Surrogate-model predictions for real and hypothetical materials:

ML-r2SCAN+rVV10 run on amorphous Ge59Ti32Ga9 oxide (remark: a learned potential made the glass) finished: energy of formation ΔEf = -2.23 eV per atom
ML-DFT (r2SCAN) run on hafnium tantalum silicide HfTaSi (Imma), (103) face finished: work function Φ = 4.09 eV
an ML model of the study of adsorption in HSE06+D4 (starting from r2SCAN's structures) run on intermetallic Ti₂PdCu₃ (C2/c), (201̄) face finished: HSE06+D4 adsorption energy of oxygen = -2.29 eV
ML-r2SCAN with HSE06 band edges run on MgInPS (R3m), Li(Mg) center, optimal growth conditions for forming the defect (remark: further charges may be stable) finished: formation energy ΔEf with the Fermi level at the center of the bandgap = 0.49 eV
ML-r2SCAN and r2SCAN+rVV10 run on InB₂S₄ (P3̄m1) finished: εs = 10.0
ML-DFT (r2SCAN) run on B₂IrO₆ (P4₂/mnm) finished: G-modulus = 123 GPa
ML-DFT (r2SCAN) run on CdZnSbAs (Pca2₁) finished: electronic part of the relative permittivity (εel) = 19.9
ML-r2SCAN+rVV10 run on Cs₃K₂Li₅Pb₅Cl₃₀ (P312) finished: G-modulus = 6.0 GPa